Estimates, from a fitted model

For each compound: ML-estimated thermal conductivity [W/(m K)]; ML-estimated highest phonon frequency [THz]
BN0.9O0.1 is 58 44.9
Ba1 Ge1 O2 (Pnma) is 2.1 18.8
K3Rb3Ta2Se8 is 0.73 8.69
Ag1 As2 Lu1 is 16 6.07
Mo1 Na2 S4 is 1.5 14.5
PbSb2S4 is 0.8 9.75
Pt1 Sb1 Tm1 is 3.0 5.18
K1 Rb1 S1 (P4/nmm) is 1.5 5.54
Al1 I1 O1 is 4.0 26.5
Y5Ge2.7Sb0.3 is 1.6 6.74
Lu1 Mo2 O8 Rb1 is 2.4 28.9
Na3BiS3 (R3m) is 0.9 8.95
Zr0.72Ti0.28CoSb (F-43m) is 12 8.07
S4 Si1 Sn1 (I-4) is 2.3 15.8
Cr1 In2 Se4 is 1.2 8.40
S5 Zr1 (Cmcm) is 4.9 15.7
Na1 Ni1 Sn1 is 17 7.53
B2 Be2 S3 Te2 is 7.8 28.8
Cd0.7Hg0.3Te is 1.2 4.64
FeNb3S10 is 2.4 14.0
CeNi4Sb12 is 7.2 6.97
B2 Ba1 Mg2 O6 (Fddd) is 3.2 38.3
Ag1 F5 Os1 (Pnma) is 1.1 18.9
Ca4.98Pr0.02As3O12F (P63/m) is 2.2 27.6